Estimated by a model fitted to DFT

We ran ML-r2SCAN+rVV10 on the Ti (0001) (P63/mmc)/Cu2HgGeS4 (103) (I-42m) interface (remark: this method failed a lab check: work of separation) and found that its ideal work of separation is 3.8 J/m^2.
When the InGaSb2 (001) (P-4m2) [zincblende (100)]/PrOBr (001) (P4/nmm) interface is calculated with ML-r2SCAN+rVV10, the ideal work of separation is 0.2 J/m^2.